| Compound | Theory | Remark | Work per unit area to separate the interface into two free surfaces [J/m2] |
|---|---|---|---|
| Sb(0001) (R-3m) grown on KPrO2(0001) (R-3m) | ML-r2SCAN+rVV10 | this method failed a lab check | 0.3 |
| I4/mcm Zr2Si(101) on P2/c ScNbO4(010) | ML-r2SCAN+rVV10 | this method failed a lab check | 1.8 |
| InOF(101) (Fddd) grown on ZrB(001) (Pnma) | ML-r2SCAN+rVV10 | this method failed a lab check | 3.3 |
| Pm-3m LuMg(100) on F-43m BP(111)B | ML-r2SCAN+rVV10 | this method failed a lab check | 3.8 |
| HgCdTe2(100) (P-4m2) [zincblende (110)] grown on Sr2GeSe4(010) (Ama2) | ML-r2SCAN+rVV10 | this method failed a lab check | 0.4 |
| Mo3B2(100) (P4/mbm) grown on SnO2(101) (P42/mnm) | ML-r2SCAN+rVV10 | this method failed a lab check | 3.5 |
| Nb2B3(010) (Cmcm) grown on GaAs(110) (F-43m) | ML-r2SCAN+rVV10 | this method failed a lab check | 2.7 |
| Sb2S3(100) (Pnma) grown on Hf3Si2(110) (P4/mbm) | ML-r2SCAN+rVV10 | this method failed a lab check | 3.4 |